Machine-learning estimates, not calculations

Ta$_{2}$C(0001) [P-3m1] on top of GaTe(20-1) [C2/m]
functional: surrogate r2SCAN+rVV10
remark: this method failed a lab check: work of separation
work of separation: 1.3 J/m²

TiAlN$_{2}$(001) [P4/mmm] [rock salt (100)] on top of Cr$_{2}$AlC(10-10) [P6$_{3}$/mmc]
functional: surrogate r2SCAN+rVV10
work of separation: 1.8 J/m²

Fm-3m Ni(111) on P63mc CdSe(0001)A
functional: surrogate r2SCAN+rVV10
remark: this method failed a lab check: work of separation
work of separation: 1.7 J/m²

Sr(10-10) [P6$_{3}$/mmc] on top of CuI(10-10) [P6$_{3}$mc]
functional: surrogate r2SCAN+rVV10
remark: this method failed a lab check: work of separation
work of separation: 1.1 J/m²

Fm-3m Ag(100) on I4/mcm TlInTe2(100)
functional: surrogate r2SCAN+rVV10
remark: this method failed a lab check: work of separation
work of separation: 0.7 J/m²

Fe(110) [Im-3m] on top of AuSn$_{4}$(001) [Ccce]
functional: surrogate r2SCAN+rVV10
work of separation: 2.6 J/m²

CoSi$_{2}$(110) [Fm-3m] on top of LaCuO$_{3}$(01-12) [R-3c]
functional: surrogate r2SCAN+rVV10
work of separation: 4.6 J/m²

TbZn(110) [Pm-3m] on top of Au(111) [Fm-3m]
functional: surrogate r2SCAN+rVV10
work of separation: 2.8 J/m²